Surrogate-model predictions

crystal; functional; remark; result
Pd (001) on LaInO3 (100); ML-r²SCAN+rVV10; this method failed a lab check: a work of adhesion's change between two substrates; separation work 1.73 J/m2
NiMnSb (110)/Cr3C2 (101) stack; ML-r²SCAN+rVV10; -; ideal work of separation (W_sep) 3.14 J/m2
YbPd (111)/NaInSe2 (01-12) stack; ML-r²SCAN+rVV10; this method failed a lab check: work of separation; ideal work of separation (W_sep) 1.88 J/m2
TiAl (101)/K2PdCl4 (001) stack; ML-r²SCAN+rVV10; this method failed a lab check: work of separation; ideal work of separation (W_sep) 1.66 J/m2
Si (111)/CaHBr (001) stack; ML-r²SCAN+rVV10; -; ideal work of separation (W_sep) 0.3 J/m2
P41212 TeO2(100) on P212121 ZnO2H2(001); ML-r²SCAN+rVV10; -; ideal work of separation (W_sep) 0.69 J/m2
Ir2P (111)/NaYS2 (0001) stack; ML-r²SCAN+rVV10; this method failed a lab check: work of separation; ideal work of separation (W_sep) 0.87 J/m2
HfIr3 (110)/Mg (0001) stack; ML-r²SCAN+rVV10; -; ideal work of separation (W_sep) 3.81 J/m2
Ca(111) on W2C(101) (ζ-Fe2N structure); ML-r²SCAN+rVV10; this method has passed no lab check, and failed one on pairs that react; separation work 2.48 J/m2
WN (10-10)/KHoS2 (10-14) stack; ML-r²SCAN+rVV10; this method failed a lab check: work of separation; ideal work of separation (W_sep) 0.64 J/m2
TaNi2 (001)/AgAlS2 (110) stack; ML-r²SCAN+rVV10; this method failed a lab check: work of separation; ideal work of separation (W_sep) 2.32 J/m2
Ir (111) on W5Si3 (101); ML-r²SCAN+rVV10; this method has passed no lab check, and failed one on pairs that react; separation work 5.19 J/m2